an ML model of a dielectric-dependent hybrid+SOC predicts that the yttrium indium oxide–Sr0.5Pb0.5SnO3 heterointerface, strained to La0.5Y0.5ScO3 (001) (remark: this method failed a lab check) has a conduction band offset ΔEc (positive if lower in YInO3) of -1.22 eV. ML-r²SCAN+rVV10 with HSE06 band edges predicts that a chromium(110)/aluminum nitride (10−10) stack has an electron Schottky barrier of 2.79 eV. ML-r²SCAN+rVV10 gives Hf0.69Al0.17Y0.14O1.02N0.55 glass (remark: a learned potential made the glass) a mass density of 8.34 g/cm3. ML-r²SCAN predicts that SiO2–Ta2O5 glass (98.5 mol% SiO2, 1.5 mol% Ta2O5) (remark: a learned potential made the glass) has a per-atom formation energy of -2.92 eV per atom.